Wherever a method is named below, the value is a machine-learned estimate of what it would give, not a calculation or measurement. Some random noise has been added.

The estimated DFT-r2SCAN functional places the best-site segregation energy (interface minus semiconductor interior) for an interstitial Pt atom at the Si(001) face beneath a layer of a-Al0.6Nd0.4O1.5 (remark: an idealized interface; a learned potential made the glass) at -0.4 eV.
The estimated DFT-r2SCAN result for the segregation energy per atom (most stable interface position minus a position inside the semiconductor) of Al on the Si sublattice at the interface that Si(110) forms with RhO2 (remark: an idealized interface) is about -1.29 eV.
Property: minimum segregation energy (interface minus semiconductor interior, at the most favourable site); system: Mn at an interstitial site at the SiGe(110) face beneath a layer of Pt (fcc) (remark: an idealized interface); estimated DFT-r2SCAN value: -2.2 eV.
For As substituting for Si at the junction of HfSi and SiGe(110) (remark: an idealized interface), estimated DFT-r2SCAN gives the dopant segregation energy (best interface site relative to the semiconductor interior, negative if the interface is preferred) as -1.12 eV.
If estimated DFT-r2SCAN is used for one Ti atom in an interstitial position at the interface of Si(111) with an overlayer of MoAl5 (remark: an idealized interface), the resulting minimum segregation energy (interface minus semiconductor interior, at the most favourable site) is -1.5 eV.
If you need the interface segregation energy (lowest-energy interface site minus semiconductor bulk site) for the P_Ge substitutional defect placed at the Zr2Si-on-Ge(111) interface (remark: an idealized interface), estimated DFT-r2SCAN gives -1.32 eV.
For one Hf atom in an interstitial position at the Os/Ge(001) interface (remark: an idealized interface), the segregation energy (dopant energy at the best interface site minus that inside the semiconductor) at the estimated DFT-r2SCAN level of theory is -3.5 eV.
The predicted interface segregation energy (referenced to the dopant inside the semiconductor, negative if the best interface site attracts it) for an extra Ta atom between lattice sites at the buried interface of HfGe (FeB type)-covered Si(001) (remark: an idealized interface), using estimated DFT-r2SCAN, is about -3.29 eV.
The predicted interfacial dopant segregation energy for the Nb_i defect at the plane of contact between CoSi and SiGe(110) (remark: an idealized interface), using estimated DFT-r2SCAN, is -3.29 eV.
